Output of a DFT surrogate for known or invented materials (not first-principles results).

When LiBaPuO5 (C2/c) is calculated with ML-r2SCAN shifted to the HSE06 gap, the refractive index n (λ → ∞) is 2.08.

When K2In2Al2P4O16(OH)2 (P-1) is calculated with ML-r2SCAN shifted to the HSE06 gap, the refractive index n (λ → ∞) is 1.60.